Task: estimate the ML-r2SCAN meta-GGA result for CaMg2RuH8 (P-3m1) (remark: without LO-TO splitting).
Answer: top zone-centre optical mode 1949 cm⁻¹

Q: What does ML-r²SCAN+rVV10 give for two-layer TaNiTe2 (remark: this method failed a lab check)?
A: The work of adhesion (Wad) is 0.37 J/m2.